In place of calculations or measurements, all entries below give a machine-learned model's estimate of what the named method would yield. Some random noise has been added.

Result for the N_Si substitutional defect at the interface of Zr on Si (111) (remark: an idealized interface), surrogate DFT-r2SCAN level, segregation energy (dopant energy at the best interface site minus that inside the semiconductor): -2.5 eV.
Entry for Lu3Si5 (AlB2 type with ordered vacancies) on Si (111) with an extra niobium atom between lattice sites at the interface (remark: an idealized interface): surrogate DFT-r2SCAN segregation energy (best interface site versus semiconductor bulk, negative values favour pile-up) = -0.5 eV.
In surrogate DFT-HSE06, the binding energy (positive if they attract) (between neutral defects) associated with Zn on Ge's site next to interstitial Pd in zinc-blende SiGe (F-43m, an ordered alloy) is about 1.4 eV.
The relaxed separation work obtained with surrogate DFT-r2SCAN for the W (110)/rock salt-type TaN (001) junction incorporating manganese at an areal density of 10.4 nm^-2 (remark: not checked against measurements) is 4.2 J m⁻².
The surrogate DFT-r2SCAN value of the dopant segregation energy (best interface site relative to the semiconductor interior, negative if the interface is preferred) for a single nitrogen atom replacing Ge at an interface site in the Mo3Si/Ge (111) stack (remark: an idealized interface) is about -2.5 eV.
Note on C on N's site next to interstitial Al in wurtzite GaN (P63mc): binding energy of the complex (neutral defects, positive if bound) with surrogate DFT-HSE06 is about 3.6 eV.
The table lists the surrogate DFT-HSE06 binding energy (positive if they attract) (between neutral defects) for the scandium-iron pair (Sc_i–Fe_i) in zinc-blende SiGe (ordered alloy phase) as 1.78 eV.
Method: surrogate DFT-HSE06; property: pair binding energy for neutral pair from neutral constituents (positive means attraction); structure: interstitial Pd next to interstitial Zn in alpha-quartz GeO2 (P3121); value: about 1.7 eV.
The binding energy of the complex (positive means attraction) for neutral pair from neutral constituents obtained with surrogate DFT-HSE06 for interstitial N next to interstitial Na in diamond-cubic Ge (Fd-3m) is 1.3 eV.
Surrogate r2SCAN+rVV10 puts the film-substrate work of separation (including relaxation, with the impurity remaining on the surface where it is more stable) for TiAl (101) in contact with Hf-terminated SrHfO3 (101) across an interface containing 2.3 atoms of chlorine per square nanometre (remark: this method failed a lab check: a work of adhesion's change between two substrates) at 0.4 J m⁻².
For substitutional arsenic on the Si site at the boundary between SiGe (001) and a film of Ni3Si (remark: an idealized interface), we find the surrogate DFT-r2SCAN segregation energy (energy change on moving the dopant from inside the semiconductor to its most stable interface site) to be -0.7 eV.
The value we adopt for the surrogate DFT-r2SCAN interface segregation energy (referenced to the dopant inside the semiconductor, negative if the best interface site attracts it) of interstitial copper placed at the Ho2Si2O7-on-Si (001) interface (remark: an idealized interface; a learned potential made the glass) is about -0.7 eV.
The surrogate r2SCAN+rVV10 number for the separation energy per unit area (after relaxation, impurity kept on the side that minimizes the energy) of YF3 (010) coated with Pt (111), with 4.5 chromium atoms per square nanometre at the boundary (remark: this method failed a lab check: a work of adhesion's change between two substrates) is 0.6 J m⁻².
If surrogate DFT-HSE06 is used for silicon occupying one Mo site adjacent to bromine on the S sublattice in monolayer MoS2, the resulting binding energy (drop in energy from two distant neutral defects to one neutral pair) is 2.3 eV.
The surrogate DFT-HSE06 functional places the association energy (neutral pair from neutral constituents, energy cost of separating the pair) for a Zr_Hf-Cu_i pair in monoclinic hafnia at 1.09 eV.
For a nearest-neighbor S_i–Ag_Si pair in zinc blende Si0.5Ge0.5 (F-43m, alloy with ordered site occupancy), we find the surrogate DFT-HSE06 binding energy of the complex (> 0 is attractive) for neutral pair from neutral constituents to be about 1.03 eV.
The surrogate r2SCAN+rVV10 value of the interfacial work of separation for an interface holding 11.2 chlorine atoms per square nanometre between Pt (001) and GaPO4 (01-12) (remark: this method failed a lab check: a work of adhesion's change between two substrates) is 0.46 J m⁻².
Going by surrogate DFT-HSE06, the binding energy (positive if they attract) (between neutral defects) for the Nb–Re complex (Nb_Mg–Re_Mg) in rock-salt magnesium oxide should be 2.9 eV.
